Predictions of a model fitted to DFT (not first-principles results):

compound	space group	system	theory	remark	result
ZnBe$_4$Se$_2$S$_3$	Cm, No. 8	-	ML-r2SCAN+rVV10	-	shear modulus 56 GPa
HfAs2	P-31m	-	ML-r²SCAN	-	bulk modulus 110 GPa
Pd on GaN(10-10)	-	-	ML-r2SCAN with HSE06 band edges	this method failed a lab check	electron barrier 1.59 eV
Al$_2$RuY$_2$	P$\bar{4}$m2, No. 115	-	ML-HSE	-	predicted band gap 0.00 eV
CsTlPdCl4	Pmmm	-	ML-r2SCAN+rVV10	-	bulk modulus 16.4 GPa
amorphous Bi48Nb36Ni16 oxide	-	-	ML-r2SCAN+rVV10	a learned potential made the glass	Young's modulus 60 GPa
CaO	Fm$\bar{3}$m, No. 225	(100) slab, from the bulk band edges	ML-HSE	-	ionization potential 5.00 eV
PtSn2 on diamond(001)	-	-	ML-r²SCAN	-	interface energy 4.46 J/m²
Co$_2$Y$_2$GeSiC	Cm, No. 8	C and Ge on each other's sites, charge: 0	ML-r²SCAN	-	energy to exchange two nearby atoms 2.92 eV
Pd (001)/MgF$_2$ (110)	-	-	ML-r2SCAN+rVV10	this method failed a lab check	work of separation 0.64 J/m²
amorphous BP (atomic ratio B:P = 44:56, density 2.821 g/cm³)	-	-	ML-r²SCAN	a learned potential made the glass	static dielectric constant 19.7
Mn$_5$GeSi$_2$	Amm2, No. 38	Ge and Si on each other's sites, charge: 0	ML-r²SCAN	-	energy to exchange two nearby atoms 0.11 eV
Ti (0001)/PtCoO$_2$ (01$\bar{1}$2)	-	-	ML-r2SCAN+rVV10	this method failed a lab check	work of separation 5.10 J/m²
Mg$_4$SnAlCu	I$\bar{4}$, No. 82	-	ML-HSE06+D3	-	formation energy -0.07 eV/atom
SnS$_2$ (0001)/GaAs (111)B, fit 3	-	-	ML-r2SCAN+rVV10 with HSE06 band edges	-	valence offset (film less substrate) -1.93 eV
BiAlO3/KTaO3 on LSAT(001)	-	-	an ML model of a dielectric-dependent hybrid + SOC	this method failed a lab check	electron barrier from the first layer into the second 0.30 eV